formula & space group & case & theory & ionization potential [eV] \\
\hline
Tl2ZnTe2 & P42/mcm & (100) slab & ML-r²SCAN+rVV10 & 4.38 \\